Neural-network predictions for materials that may not exist:

Calculations on La6TeS17 in No. 2 with ML-r2SCAN+rVV10 yield a mean electron effective mass of 1.49 electron masses. Calculations on MgTa2N4 in No. 13 with ML-r²SCAN yield a mean electron effective mass of 0.60 electron masses. With ML-r2SCAN+rVV10, we obtain for Ba5Sn6O15 in No. 164 a mean electron effective mass of 0.56 electron masses. With ML-r²SCAN, we obtain for Ca2NiMn3O8 in R-3 a mean electron effective mass of 2.21 electron masses.